# A fitted model's guesses (not simulated directly)

Within ML-r²SCAN, Cu2FeMgBa2F14 (space group P-1) is found to have a largest on-site spin moment (sphere-integrated) of 3.91 Bohr magnetons.
Within ML-r2SCAN+U, Mn4U3Ba5Si3O26 (space group P-3m1) (at 300 K) is found to have a heat-capacity-weighted anharmonic linewidth-to-frequency ratio in percent of 2.42.
Pd2GeS3 (space group Fdd2) was studied in ML-r²SCAN, where its pressure derivative of the band gap equals 1 meV/GPa.
Within ML-r²SCAN, the (011) surface of Mg2Si5O12 (space group I222) is found to have a predicted band gap at the surface of 3.39 eV.
Within ML-r²SCAN, TaO2F (tantalum dioxyfluoride) (space group P6/mmm) is found to have a net magnetic moment μ of 0.000 μB/atom.
Within ML-r2SCAN shifted to the HSE06 gap, Ce2N2S (space group I4/mmm) is found to have a refractive index along the c axis at 589 nm of 3.93.
Within ML-r²SCAN, Cs4MgBi2 (space group R-3m) is found to have an optical birefringence of 0.255.
Tl2TcI6 (space group P-31m) was studied in ML-r2SCAN+rVV10 shifted to the HSE06 gap, where its optical birefringence (λ → ∞) equals 0.087.
InAs0.25P0.75/In0.5Ga0.5As on InAs(110) was studied in ML-HSE06+SOC, where its predicted energy gap of InAs0.25P0.75 equals 0.73 eV.
Within ML-r²SCAN, ThFe (space group P21/m) is found to have a largest on-site spin moment (sphere-integrated) of 2.20 Bohr magnetons.
Mo5InP (space group P4/mmm) was studied in ML-r²SCAN, where its E equals 228 GPa.
Within ML-r²SCAN, Zr3Ge2N2 (space group R-3m) is found to have a bandwidth of hyperbolic dispersion of 0.000 eV.